# Surrogate-model predictions for materials that may not exist

compound; symmetry; system; theory; result
CaSr2P2; #164; -; ML-r2SCAN+rVV10; average lattice thermal conductivity κL at 300 K without isotope scattering (Boltzmann transport equation, r2SCAN) 1.9 W m-1 K-1
Mg2MnCdHg2Se6; #67; -; ML-r2SCAN; average lattice thermal conductivity κL at 300 K without isotope scattering (Boltzmann transport equation, r2SCAN) 1.2 W m-1 K-1
Sb6As4O25; Fmm2; at 300 K; ML-r2SCAN; isotopically pure lattice thermal conductivity 4 W m-1 K-1
YMoN3; C2/c; -; ML-r2SCAN; average lattice thermal conductivity κL at 300 K without isotope scattering (Boltzmann transport equation, r2SCAN) 6 W m-1 K-1
FeGaPo2; #13; -; ML-r2SCAN; average lattice thermal conductivity κL at 300 K without isotope scattering (Boltzmann transport equation, r2SCAN) 1.9 W m-1 K-1
C18H12O4S4; #2; -; ML-r2SCAN; average lattice thermal conductivity κL at 300 K without isotope scattering (Boltzmann transport equation, r2SCAN) 1.7 W m-1 K-1
NaTbSe2; #166; T/K = 300; ML-r2SCAN+rVV10; isotopically pure lattice thermal conductivity 4 W m-1 K-1
Sr2NbO4Cl; #57; T/K = 300; ML-r2SCAN+U; isotopically pure lattice thermal conductivity 2.2 W m-1 K-1
BePt4S5; #119; temperature: 300; ML-r2SCAN; average lattice thermal conductivity κL at 300 K without isotope scattering (Boltzmann transport equation, r2SCAN) 48 W m-1 K-1
Sr2CrGeO6; P21/c; at 300 K; ML-r2SCAN+U; isotopically pure lattice thermal conductivity 5 W m-1 K-1
Ba3NaCa7SbO13; #2; -; ML-r2SCAN; average lattice thermal conductivity κL at 300 K without isotope scattering (Boltzmann transport equation, r2SCAN) 2.6 W m-1 K-1
CaP; P-62m; at 300 K; ML-r2SCAN+rVV10; isotopically pure lattice thermal conductivity 9 W m-1 K-1
KTaSe3; #62; -; ML-r2SCAN+rVV10; average lattice thermal conductivity κL at 300 K without isotope scattering (Boltzmann transport equation, r2SCAN) 1.2 W m-1 K-1
TmNiSb; F-43m; at 300 K; ML-r2SCAN; isotopically pure lattice thermal conductivity 11 W m-1 K-1
CdZnS2; #115; -; ML-r2SCAN+rVV10; average lattice thermal conductivity κL at 300 K without isotope scattering (Boltzmann transport equation, r2SCAN) 14 W m-1 K-1
SrCaSn; #11; T/K = 300; ML-r2SCAN+rVV10; isotopically pure lattice thermal conductivity 2.2 W m-1 K-1
Sr2TeBr2; #164; T/K = 300; ML-r2SCAN+rVV10; isotopically pure lattice thermal conductivity 2.2 W m-1 K-1
CaS3; #113; T/K = 300; ML-r2SCAN+rVV10; isotopically pure lattice thermal conductivity 1.6 W m-1 K-1
NaMn3PtC2O12; #121; T/K = 300; ML-r2SCAN+U; isotopically pure lattice thermal conductivity 4 W m-1 K-1
Al2SiS; #122; T/K = 300; ML-r2SCAN; isotopically pure lattice thermal conductivity 23 W m-1 K-1
Rb3GaO3; #12; T/K = 300; ML-r2SCAN; isotopically pure lattice thermal conductivity 1.0 W m-1 K-1
Zn2CdAgAuSe2S4; #1; -; ML-r2SCAN+rVV10; average lattice thermal conductivity κL at 300 K without isotope scattering (Boltzmann transport equation, r2SCAN) 1.0 W m-1 K-1
AgPbSbTe3; P3m1; at 300 K; ML-r2SCAN; isotopically pure lattice thermal conductivity 0.6 W m-1 K-1
KYCuO3; #12; T/K = 300; ML-r2SCAN; isotopically pure lattice thermal conductivity 6 W m-1 K-1